Output of a DFT surrogate for real and hypothetical materials (not simulated directly):

When the (100) surface of CuIn2AsTe2 (Ibam) (from the bulk band edges) is calculated with ML-r²SCAN+rVV10, the ionisation energy is 4.72 eV.

When Cs₂PbFCl₃ (I4mm) is calculated with ML-r²SCAN+rVV10, the hole mass is 0.45 mₑ.

When CdAl4Sb4Te (R3m) is calculated with ML-r²SCAN+rVV10, the modulus of rigidity (G) is 27.4 GPa.

We ran ML-r²SCAN+rVV10 on C19H20Co (P-1) and found that its hole mass is 11.6 mₑ.

We ran ML-DFT-r2SCAN on Fe₄Al₃ (R3̄m) and found that its plasma frequency ωp is 4.16 eV.

When the (011̄2) facet of Sc₂In₄O₉ (P3̄c1) (from the bulk band edges) is calculated with ML-DFT-HSE06, the ionisation energy is 6.88 eV.

We ran ML-DFT-r2SCAN on SrMg₄Ge₂ (P4₂/mnm) and found that its incompressibility is 47.6 GPa.

We ran ML-DFT-r2SCAN on the (023̄) facet of ordered SrHf₀.₁₂₅Zr₀.₈₇₅O₃ (P1̄) and found that its surface energy per unit area is 1.33 J/m^2.

When the (10-10) surface of La3Al6V13Rh3 (P63mc) is calculated with ML-DFT-r2SCAN, the work function is 3.39 eV.

We ran ML-HSE06 + spin-orbit coupling on the GaAs–In₀.₅Al₀.₅P heterointerface, strained to GaAs₀.₅Sb₀.₅ (001) (remark: this method failed a lab check) and found that its Ec(In₀.₅Al₀.₅P) - Ec(GaAs) is 0.38 eV.

We ran ML-r²SCAN with HSE06 band edges on AlGaN₂(0001̄) with a LaPd₅ overlayer (remark: this method failed a lab check) and found that its ΦBn is 3.01 eV.

We ran ML-DFT-r2SCAN on Na4Al4P2Se3S9 (P1) and found that its me* is 2.08 mₑ.

When LaRhTeO₆ (P3̄1c) is calculated with ML-r²SCAN+rVV10, the heat of formation is -1.97 eV per atom.

We ran ML-HSE06, on the structure from r²SCAN+U on Sm₂Gd₂Cu₂ZrO₁₀ (P2₁/c) and found that its high-frequency dielectric constant is 4.53.

When Zr₅₁Hf₂₉B₂₀ metallic glass (mass density 2.982 g cm⁻³) is calculated with ML-r²SCAN+rVV10 (remark: a learned potential made the glass), the ΔE_form is 0.12 eV per atom.

When the In₀.₁₂₅Ga₀.₈₇₅As–CdS heterointerface, strained to GaAs (001) is calculated with ML-HSE06 + spin-orbit coupling (remark: this method failed a lab check), the Ec(CdS) - Ec(In₀.₁₂₅Ga₀.₈₇₅As) is -0.43 eV.

We ran ML-DFT-r2SCAN on Ba₃CaAl₂ZnRh₃ (I4̄m2) and found that its modulus of rigidity (G) is 13.4 GPa.

We ran ML-DFT-r2SCAN on La4Cu4O4Rh3S (P4mm) (remark: without LO-TO splitting) and found that its highest-frequency Γ mode without LO–TO splitting is 479 cm-1.

We ran ML-DFT-r2SCAN on a neutral O vacancy in Hf₃SnO₂(AsO₄)₄ (Cm) (O-rich) and found that its E_f is 2.00 eV.

When Sc6Co5Rh (Immm) is calculated with ML-DFT-r2SCAN, the heat of formation is -0.43 eV per atom.

We ran ML-r²SCAN with HSE06 band edges on CdTe(001) with a Pd₅B₂ overlayer (remark: this method failed a lab check) and found that its ΦBn is 0.46 eV.

We ran ML-DFT-r2SCAN on PdCl2 (Pbca) and found that its incompressibility is 14.5 GPa.

When C at the P position in Y₃CdSiP₇ (P6₃) is calculated with ML-r²SCAN with HSE06 band edges (remark: further charges may be stable), the charge-state transition level (0/-1) referenced to the VBM is 0.13 eV.

We ran ML-r²SCAN+rVV10 on amorphous Si48Ta24Pb15B13 oxide (remark: a learned potential made the glass) and found that its mass density (ρ) is 4.57 g cm⁻³.